Formula, Symmetry, Theory, Predicted band-gap energy [eV]
Tl2Li2ThS4, "C2/m, no. 12", ML-HSE06, 2.76
CaZnSSe, I212121, ML-GW (G₀W₀@r2SCAN), 3.86
ReGaHfIrO8, "Imm2, no. 44", ML-HSE06, 0.59
SrSb(CO3)F2, "P63, no. 173", ML-HSE06, 4.11
La5InTe8, "I-4, no. 82", ML-DD-r2SCANH with spin-orbit coupling, 1.08
Ca6ZrSe8, "Fm-3m, no. 225", ML-G0W0 with spin-orbit coupling, 3.20
TlBi(SO4)2, "R-3, no. 148", ML-HSE06, 5.46
CaGa4Ni2PO11, "P21, no. 4", ML-HSE06, 1.78